README: all listed values are machine-learned estimates of what the stated method would give and should not be cited as calculations or measurements. Some random noise has been added.

The estimated HSE06 prediction for the binding energy of the complex for neutral pair from neutral constituents (positive means attraction) of the (Ta_{Hf} + S_{O}) complex in monoclinic HfO2 (P21/c, no. 14) is about 0.3 eV.
System: the V_Si–Cd_Si center in β-trisilicon tetranitride; functional: estimated HSE06; Eb (neutral defects, isolated defects minus complex): about 3.8 eV.
For Se on N's site next to interstitial Zr in wurtzite AlN (P63mc), the estimated HSE06 binding energy (positive if they attract) (between neutral defects) is -0.7 eV.
Question: For the N_O–Cl_i pair in rutile titanium dioxide (P42/mnm, tetragonal), what is the association energy (neutral defects, positive means attraction) in estimated HSE06? Answer: 1.8 eV.
Estimated E_b for neutral defects (positive means attraction) for the (S_i + Al_i) complex in gallium antimonide-I (estimated HSE06): about 1.31 eV.
In the estimated HSE06 description of a Sc interstitial neighboring a vanadium interstitial in zinc-blende ZnS, the binding energy of the complex (neutral pair from neutral constituents, > 0 is attractive) is 2.1 eV.
The Eb (neutral pair from neutral constituents, positive = bound) that estimated HSE06 assigns to Al on Ti's site next to Si on O's site in anatase TiO2 (I41/amd) is 1.1 eV.
Checked the estimated HSE06 pairing energy (neutral pair from neutral constituents, positive means attraction) for Si on Se's site next to interstitial Zn in 2H-WSe2 (P63/mmc) and got about 2.5 eV.
The E_bind (energy cost of separating the pair) for neutral pair from neutral constituents that estimated HSE06 assigns to a nearest-neighbor Znᵢ–Sb_O pair in beta-Ga₂O₃ (C2/m) is 0.99 eV.
For the complex binding energy (positive if bound) for neutral pair from neutral constituents of Au in an interstitial position complexed with Li in an interstitial position in ZnO, estimated HSE06 yields 1.3 eV.
The predicted association energy for neutral pair from neutral constituents (energy cost of separating the pair) for the (N_i + S_i) complex in zinc-blende cadmium telluride, using estimated HSE06, is 2.0 eV.
For the association energy (neutral pair from neutral constituents, energy released on pairing) for interstitial O next to interstitial Sc in zinc-blende InP (F-43m), the estimated HSE06 value is 1.57 eV.
